Predictions of a model fitted to DFT for known or invented materials:

Crystal; Functional; Remark; EWF [eV]
amorphous zirconia with a crystalline WYN2 overlayer; ML-r²SCAN; "a learned potential made the glass; this method failed a lab check"; 3.63
amorphous zirconia with a crystalline Nb3Mo overlayer; ML-r²SCAN; "a learned potential made the glass; this method failed a lab check"; 3.72
amorphous zirconia with a crystalline Hf3AlC4 overlayer; ML-r²SCAN; "a learned potential made the glass; this method failed a lab check"; 3.69
CdZr on amorphous Al2O3; ML-r²SCAN; "a learned potential made the glass; this method failed a lab check"; 3.73
amorphous alumina with a crystalline Pd3Zr overlayer; ML-r²SCAN; "a learned potential made the glass; this method failed a lab check"; 4.34
amorphous hafnium silicate with a MnSn overlayer; ML-r²SCAN; "a learned potential made the glass; this method failed a lab check"; 4.65
amorphous alumina with a crystalline V3Ag overlayer; ML-r²SCAN; "a learned potential made the glass; this method failed a lab check"; 3.89
amorphous hafnium oxide with a Tl3Tc overlayer; ML-r²SCAN; "a learned potential made the glass; this method failed a lab check"; 3.86
crystalline HfN on amorphous HfO2; ML-r²SCAN; "a learned potential made the glass; this method failed a lab check"; 3.55
amorphous zirconia with a Ti3Tc overlayer; ML-r²SCAN; "a learned potential made the glass; this method failed a lab check"; 3.77
amorphous hafnium silicate with a Co3Si overlayer, with 7 O/nm² at the interface; ML-r²SCAN; "a learned potential made the glass; this method failed a lab check"; 5.45
Ru3Pd on amorphous HfO2 with 2 O/nm² between them; ML-r²SCAN; "a learned potential made the glass; this method failed a lab check"; 4.79
amorphous silica with a Ca3Co overlayer; ML-r²SCAN; "a learned potential made the glass; this method failed a lab check"; 2.96
amorphous alumina with a Mo3Pb overlayer, with 4.5 O/nm² at the interface; ML-r²SCAN; "a learned potential made the glass; this method failed a lab check"; 4.72
amorphous hafnium silicate with a Ba3Tc overlayer; ML-r²SCAN; "a learned potential made the glass; this method failed a lab check"; 3.60
amorphous silica with a LuZr overlayer; ML-r²SCAN; "a learned potential made the glass; this method failed a lab check"; 3.34